Within ML-DFT-r2SCAN, AgPdO(AsO₄) [C2/m, #12] (remark: without LO-TO splitting) is found to have a highest phonon wavenumber at q = 0 (without LO–TO splitting) of 804 cm-1.
Within ML-r2SCAN+rVV10, the MgF₂ (100)/Bi (0001) interface (remark: this method failed a lab check) is found to have an interfacial cleavage energy of 0.19 J m-2.
Within ML-DFT-r2SCAN, SrC₆ [P6/mmm, #191] is found to have an intrinsic resistivity at 300 K of 15.3 μΩ-cm.
Within ML-DFT-r2SCAN, a dilute Hf impurity in Ru [P6₃/mmc, #194] is found to have an enthalpy of dissolution of the solute from its elemental form of -0.52 eV.
Ba5Ge2Se2 [Cmce] was studied in ML-DFT-r2SCAN, where its bulk modulus equals 31.5 GPa.
Within ML-DFT-r2SCAN, YMn₂Zn [Pnma, #62] is found to have a bare plasma frequency ωpl of 1.82 eV.
SiO(NO₃)₂ [Fmmm, #69] was studied in ML-DFT-HSE06, where its predicted bandgap equals 4.44 eV.
Sc₂Mg₃Co [P4/mmm, #123] was studied in ML-DFT-r2SCAN, where its intrinsic resistivity at 300 K equals 17.9 μΩ-cm.
Within ML-HSE06 with spin–orbit coupling, the Ga₀.₃₇₅Al₀.₆₂₅As/Al₀.₅Ga₀.₅As₀.₇₅P₀.₂₅ heterojunction grown on GaAs(001) (remark: this method failed a lab check) is found to have a CBO (Al₀.₅Ga₀.₅As₀.₇₅P₀.₂₅ relative to Al₀.₆₂₅Ga₀.₃₇₅As) of -0.06 eV.
Within ML-r2SCAN+rVV10 with HSE06 band edges, the H interstitial (Hᵢ) in In₂AsN [Pna2₁, #33] (at the chemical potential limit most favorable to the defect) (remark: further charges may be stable) is found to have a defect formation energy E^f for a mid-gap Fermi level of 0.45 eV.
Within ML-DFT-r2SCAN, the (01-12) surface of Ac2O2Te [P-3m1] (from the bulk band edges) is found to have a valence band maximum below the vacuum level of 4.33 eV.
the Ge₀.₅₉₃₇₅Si₀.₄₀₆₂₅/Sn₀.₀₆₂₅Si₀.₉₃₇₅ heterojunction grown on Si₀.₅Ge₀.₅(001) was studied in ML-HSE06 with spin–orbit coupling (remark: this method failed a lab check), where its CBO (Si₀.₉₃₇₅Sn₀.₀₆₂₅ relative to Si₀.₄₀₆₂₅Ge₀.₅₉₃₇₅) equals -0.37 eV.
Within ML-DFT-r2SCAN, non-crystalline silicon tantalum oxynitride (Ta/(Si+Ta) = 0.14, N/(N+O) = 0.4) (remark: a learned potential made the glass) is found to have an energy of formation per atom of -2.05 eV atom⁻¹.
Within ML-r2SCAN+rVV10, the Ta₂VSe₄(10-1) surface [C2/m, #12] is found to have a work function φ of 4.51 eV.
the CaHfO₃/SrZrO₃ heterojunction grown on KNb₀.₅Sb₀.₅O₃(001) was studied in an ML model of a dielectric-dependent hybrid with spin–orbit coupling (remark: this method failed a lab check), where its CBO (SrZrO₃ relative to CaHfO₃) equals -0.87 eV.
the K₂TiS₃(100) surface [Cmcm, #63] was studied in ML-DFT-r2SCAN, where its valence band maximum below the vacuum level equals 4.30 eV.
Within ML-DFT-r2SCAN, Mg₃HfZr₁₂ [P4/mmm, #123] is found to have a shear modulus of 41.6 GPa.
Within ML-r2SCAN+rVV10 with HSE06 band edges, P-31c Ti3O(0001) on P-4m2 HgCdTe2(100) [zincblende (110)] (remark: this method failed a lab check) is found to have an n-type Schottky barrier of -0.56 eV.
Within ML-DD-RSH-CAM, Li on Mg's site in Mg2NbN3 [C2/c] (remark: further charges may be stable) is found to have an acceptor ionization energy (0/-) of 0.10 eV.
SrPtS₂ [Cmcm, #63] was studied in ML-r2SCAN+rVV10, where its average linear thermal expansion coefficient at room temperature equals 11.7 10⁻⁶/K.
CaZrS₃ [R3c, #161] was studied in ML-G0W0 with spin-orbit coupling, where its predicted bandgap equals 2.92 eV.
Within ML-DFT-r2SCAN, the interface between Os₃Pb and a-HfSiO₄, interfacial oxygen 2 nm⁻² (remark: a learned potential made the glass) is found to have a rigid work of separation of 0.66 J m-2.
the tetragonal Mo₃B₂ (100)/hexagonal CaIn₂P₂ (0001) contact was studied in ML-r2SCAN+rVV10 with HSE06 band edges (remark: this method failed a lab check), where its n-type Schottky barrier equals 1.04 eV.
ordered Rb₀.₈Na₀.₂I [I4, #79] was studied in ML-r2SCAN+rVV10, where its predicted bandgap equals 4.30 eV.